Learned estimates of DFT results (not simulated directly):

| Formula | Symmetry | System | Method | ΔE for site exchange of a nearby atom pair [eV] |
|---|---|---|---|---|
| Zr2N2Se | #156 | pair of N_Se and Se_N antisite defects, charge: 0 | ML-r²SCAN | 3.72 |